# Machine-learning estimates (not first-principles results)

ML-HSE06 hybrid DFT run on zinc metatitanate in R3m, rhombohedral finished: clamped-ion dielectric permittivity ε(∞) = 4.8
ML-r2SCAN meta-GGA run on C8H4O8Pb2 in P21/c, monoclinic finished: clamped-ion dielectric permittivity ε(∞) = 3.5
ML-r2SCAN meta-GGA run on ordered MgSe0.5S0.5 in Pmmn, orthorhombic finished: clamped-ion dielectric permittivity ε(∞) = 5.4
ML-r2SCAN meta-GGA run on Al3B3F6MgNi2O9 in P-62c, hexagonal finished: clamped-ion dielectric permittivity ε(∞) = 2.6
ML-r2SCAN meta-GGA run on MgO6PdY2 in P21/c, monoclinic finished: r2SCAN electronic dielectric constant = 5.3
ML-r²SCANh run on Ca3Ta2S5N2 in Cmc21 finished: clamped-ion dielectric permittivity ε(∞) = 6.6
ML-HSE06 hybrid DFT run on MgSW2N4 in Pbcn finished: clamped-ion dielectric permittivity ε(∞) = 7.0
ML-r²SCAN and r²SCAN+rVV10 run on ZnS8O4Cl4·4H2O in P-1, triclinic finished: clamped-ion dielectric permittivity ε(∞) = 3.2
ML-HSE06 hybrid DFT run on Ca4CoK2S10Sn2 in Pmn21, orthorhombic finished: clamped-ion dielectric permittivity ε(∞) = 4.4
ML-r2SCAN meta-GGA run on BaCd2O3 in Cmcm, orthorhombic finished: r2SCAN electronic dielectric constant = 4.7
ML-r2SCAN meta-GGA run on Cu(Ag2)(AsF6) in P212121 finished: r2SCAN electronic dielectric constant = 3.6
ML-HSE06 hybrid DFT run on Cl7NaRb2Te in Fm-3m, cubic finished: clamped-ion dielectric permittivity ε(∞) = 3.0
ML-HSE06 hybrid DFT run on gadolinium tungstate in Immm, orthorhombic finished: clamped-ion dielectric permittivity ε(∞) = 2.9
ML-HSE06 hybrid DFT run on SrCl2 in Fm-3m finished: clamped-ion dielectric permittivity ε(∞) = 2.8
ML-r2SCAN meta-GGA run on O12Rb2U3Zr in I-4, tetragonal finished: clamped-ion dielectric permittivity ε(∞) = 4.1
ML-HSE06, on the structure from r²SCAN+U run on copper molybdate in Pbcn, orthorhombic finished: clamped-ion dielectric permittivity ε(∞) = 5.2